Throughout this document, values are a machine-learned model's estimates of what the named functional would produce, not calculations or measurements. Some random noise has been added.

Using ML-HSE06, we find that the association energy (energy released on pairing, with all species neutral) for Te occupying one As site in the first coordination shell of Sc at an interstitial site in AlAs (F-43m) is 0.33 eV.
Question: For an interstitial Hf atom as a nearest neighbour of the Na_Ge substitutional defect in Ge (Fd-3m), what is the binding energy (cost of moving the two defects far apart, all species neutral) in ML-HSE06? Answer: 2.7 eV.
Based on ML-r2SCAN, the separation energy per unit area (after relaxation, impurity kept on the side that minimizes the energy) for the La(001)/anti-CdI2-type Nb2C(01-11) stack with F at 0.88 monolayer coverage between the layers (remark: not checked against measurements) is estimated at 1.7 J/m2.
Entry for the interface between Ga(010) and fluorite-type ThO2(110) containing H at an areal density of 10.9 nm^-2 (remark: not checked against measurements): ML-r2SCAN work of separation = 0.5 J/m2.
With ML-HSE06, the stepwise interstitial binding energy for the O interstitial trapped by a vacancy decorated with two P on adjacent substitutional sites in Si (Fd-3m) (remark: all defects neutral) is 2.40 eV.
ML-HSE06 predicts the neutral-pair binding energy (positive when the pair is more stable than its separate neutral parts) for the As-on-Se substitution as a nearest neighbour of Ca at a site normally held by Mo in monolayer MoSe2 to be 0.40 eV.
Based on ML-r2SCAN, the work of adhesion (energy per area to part the interface into relaxed surfaces, leaving the impurity where the energy is lower) for Sb(0001) on Ta-ended Ta2N(0001) (ε-Fe2N structure) with B at 5.5 atoms per nm² trapped beneath the film (remark: not checked against measurements) is estimated at 1.9 J/m².
For the Bi(0001)/anti-rutile-type Ti2N(101) interface with F at 1.29 monolayer coverage (remark: this method has passed no lab check, and failed one on pairs that react), ML-r2SCAN+rVV10 gives the film-substrate work of separation (including relaxation, with the impurity remaining on the surface where it is more stable) as 0.5 J/m2.
For a complex of Re at a site normally held by Si and an empty Si lattice site at nearest-neighbour separation in SiGe (F-43m) (remark: all defects neutral), the ML-HSE06 defect-defect binding energy is 0.67 eV.
If you need the interface segregation energy (referenced to the dopant inside the semiconductor, negative if the best interface site attracts it) for the Zn interstitial at the YSb (rock salt)/Si(001) interface (remark: an idealized interface), ML-r2SCAN gives -2.1 eV.
The ML-HSE06 data give the pairing energy (isolated neutral defects minus neutral pair, positive if bound) for one Co atom in an interstitial position as a nearest neighbour of Ni substituting for Ge in SiGe, ordered as zinc blende (the real alloy is random) as 1.8 eV.
This section concerns interstitial Co at the RuO2/Ge(001) interface (remark: an idealized interface), whose segregation energy (minimum dopant energy over interface sites minus its energy within the semiconductor) in ML-r2SCAN is -0.8 eV.
When one Al atom in an interstitial position immediately neighbouring Si substituting for Ga in GaN is treated with ML-HSE06, the association energy (energy released on pairing, with all species neutral) is about 0.1 eV.
Here the work of adhesion (energy per area to part the interface into relaxed surfaces, leaving the impurity where the energy is lower) for a film of La(111) on W-ended WC(0001) (tungsten carbide structure) with Mg impurities at 1.3e15 cm⁻² at the interface (remark: not checked against measurements) is given by ML-r2SCAN as about 1.7 J/m2.
Turning to a single Te atom replacing Si at the interface that Si(110) forms with TiPt8 (remark: an idealized interface), the ML-r2SCAN bulk-to-interface segregation energy amounts to -1.29 eV.
Going by ML-HSE06, the trapping energy (energy released when the neutral cluster binds one more neutral interstitial) for the Zn interstitial trapped by a dopant-vacancy complex of composition Ga3V in silicon should be about 3.23 eV.
